Surrogate-model predictions

We ran ML-estimated r2SCAN+rVV10 on the orthorhombic ZrGe2(010)/rhombohedral CdCN2(01-12) interface (remark: this method failed a lab check: work of separation) and found that its work of separation is 1.4 J/m². We ran ML-estimated r2SCAN+rVV10 on the WC-type MoP(0001)/fluorite ThO2(110) interface (remark: this method failed a lab check: work of separation) and found that its work of separation is 1.7 J/m². We ran ML-estimated r2SCAN+rVV10 on the trigonal GeO2(10-10)/rhombohedral InF3(01-12) interface and found that its work of separation is 2.5 J/m². We ran ML-estimated r2SCAN+rVV10 on the cubic HoTe(100)/loellingite FeAs2(010) interface (remark: this method failed a lab check: work of separation) and found that its work of separation is 1.1 J/m². We ran ML-estimated r2SCAN+rVV10 on the SiC(110) (F-43m)/cubic SnF3(110) interface and found that its work of separation is 2.8 J/m². We ran ML-estimated r2SCAN+rVV10 on the cubic BeSe(110)/δ-UO3(110) interface and found that its work of separation is 0.6 J/m². When the orthorhombic Pt3Ge2(101)/bcc V(110) interface is calculated with ML-estimated r2SCAN+rVV10, the work of separation is 4.3 J/m². We ran ML-estimated r2SCAN+rVV10 on the tetragonal ZrSiSe(001)/hexagonal WC(10-10) interface and found that its work of separation is 0.4 J/m².